# Properties predicted by machine learning for materials that may not exist (not first-principles results)

1. ZrN(100)/1L SnSe2: ML-r2SCAN+rVV10 unrelaxed work of separation 2.4 J/m²
2. Ni6Rh2Pt [C2/m, no. 12], (110) facet: ML-r2SCAN surface energy 2.3 J/m²
3. FrKCl2 [R-3m, no. 166]: ML-r2SCAN+rVV10 mean electron mass 0.4 electron masses
4. Ta(100)/1L HfSe2: ML-r2SCAN+rVV10 with HSE06 band edges (remark: this method failed a lab check) electron barrier 0.4 eV
5. Sr2ZnBiP [P21/m, no. 11], Ge atom occupying a P lattice site: ML-HSE06 (remark: further charges may be stable) transition level above valence band (0/-1) 0.2 eV
6. Nd3Se5 [P-1, no. 2]: ML-r2SCAN shear modulus 28 GPa
7. Ca4Mg9Co2Pt3O18 [Cm, no. 8]: ML-r2SCAN+U estimated band gap 1.2 eV
8. La3Y2Ge3 [P63/mcm]: ML-r2SCAN plasma frequency 1.7 eV
9. Dy2ZnGe4Ir [Fmmm, no. 69], (012) facet: ML-r2SCAN work function 4.1 eV
10. NpTlCd2RhCl12 [Imm2, no. 44]: ML-r2SCAN+rVV10 hole mass 6 m_e
11. Pd2Au [Pnma, no. 62], (210) facet: ML-RPBE adsorption energy of HCOO by RPBE -0.3 eV
12. K2ZnO2 [Ibam, no. 72], (010) facet: ML-r2SCAN+rVV10 ionization potential 2.7 eV
13. crystalline Ta3TiN4 gate on a-ZrO2: ML-r2SCAN (remark: a learned potential made the glass; this method failed a lab check) effective work function 4.0 eV
14. PdBi2/1L WSSe (Se side down): ML-r2SCAN+rVV10 unrelaxed work of separation 0.3 J/m²
15. Y8Mn2Se3S9O2 [P63mc], (10-10) surface: an ML model of the study of adsorption in HSE06 (starting from r2SCAN's structures) adsorption energy of H by HSE06 0.1 eV
16. CaCu6Al6 [Immm, no. 71], (110) facet: ML-RPBE adsorption energy of O by RPBE -1.4 eV
17. Sr2MnIrO6 [I4/m, no. 87], (121) facet: ML-r2SCAN work function 4.8 eV
18. K3MnInNi2 [I4/mmm]: ML-r2SCAN energy of formation 0.1 eV per atom
19. Cu(111) on CdF2(111) (fluorite structure): ML-r2SCAN+rVV10 (remark: this method failed a lab check) work of separation 0.8 J/m²
20. YRh2/SiGe(110) Schottky contact: ML-r2SCAN with HSE06 band edges (remark: this method failed a lab check) electron barrier 0.7 eV
21. Cs2TiSb2 [Ibam, no. 72]: ML-HSE06 estimated band gap 0.7 eV
22. Y6IrPb2S12O3 [C2/c, no. 15]: ML-HSE06 electronic permittivity 7.9
23. TaWTc2 [Fm-3m, no. 225], (100) facet: ML-r2SCAN work function 3.7 eV
24. Mg4Ge15Sb [P4/mmm, no. 123], pair of Mg_Sb and Sb_Mg antisite defects, charge: 0: ML-r2SCAN energy to exchange two nearby atoms 0.4 eV